A machine-learned model estimated all of the following values to approximate the stated functional; they are not calculations or measurements. Some random noise has been added.

Property: interfacial dopant segregation energy; system: the Nb_i defect at an interface site in the Cd (hcp)/Si(111) stack (remark: an idealized interface); ML-predicted DFT (r2SCAN) value: -1.1 eV.
The interfacial dopant segregation energy for an interface between Ti$_{2}$Ga$_{3}$ and Si(111) containing a single Mo interstitial (remark: an idealized interface), according to ML-predicted DFT (r2SCAN), is -2.3 eV.
At the ML-predicted DFT (r2SCAN) level, the segregation energy per dopant atom for one Au atom in an interstitial position at the interface of Yb$_{3}$Si$_{5}$ (AlB2 type with ordered vacancies) on SiGe(001) (remark: an idealized interface) is -3.9 eV.
Question: For the vanadium interstitial at the W (bcc)/Si(001) interface (remark: an idealized interface), what is the dopant segregation energy (best interface site relative to the semiconductor interior, negative if the interface is preferred) in ML-predicted DFT (r2SCAN)? Answer: -2.3 eV.
For an extra vanadium atom between lattice sites at the interface between Mo$_{3}$Si (A15) and Ge(111) (remark: an idealized interface), ML-predicted DFT (r2SCAN) gives the minimum segregation energy (interface minus semiconductor interior, at the most favourable site) as about -3.5 eV.
The ML-predicted DFT (r2SCAN) prediction for the interfacial segregation energy of the C_i defect at the buried interface of Zr$_{5}$Ge$_{3}$-covered Ge(111) (remark: an idealized interface) is -6.33 eV.
System: the Ni_i defect where a-Al$_{0.5}$Ca$_{0.5}$O$_{0.91}$N$_{0.23}$ meets Si$_{3}$Ge(001) (remark: an idealized interface; a learned potential made the glass); functional: ML-predicted DFT (r2SCAN); interface segregation energy: about -0.15 eV.
For an interstitial C atom where MoAl$_{5}$ meets Ge(111) (remark: an idealized interface), the ML-predicted DFT (r2SCAN) energy of segregation (dopant at the optimal interface site minus dopant in the semiconductor) is -2.58 eV.
